Estimates, from a fitted model

# ML-estimated Debye temperature θ_D [K]; ML-estimated rigidity modulus [gigapascals]
CrCo, 530, 110
LiTi3, 410, 38
TlCr2, 280, 48
ScRh2, 350, 71
CeRu2Ga2Co, 290, 60
EuZr5, 230, 31
Yb2Cu2Ge2B25, 770, 140
La3Fe5O12, 460, 59
Fe0.95Pt0.05Te2, 330, 65
BaTi2Bi2, 180, 25
Pt4Pd3Si, 250, 62
AuCr, 280, 61
La11Pd3.8Pt0.2In9, 200, 26
InAu2 [No. 227], 160, 23
YbNi2Si2, 350, 59
LuSnPt, 240, 57
Eu2Li6P5 [I4/mmm], 380, 36
Nb0.9Hf0.1Au2, 240, 62
AuC2Ca, 260, 31
Ir8Pd41, 290, 64
Pb0.8Ru0.2Se0.9Te0.1 [No. 225], 160, 19
In0.9Fe0.1Sb, 200, 22
Rb0.3Mo0.7B2, 650, 140
Co2GeZr, 390, 80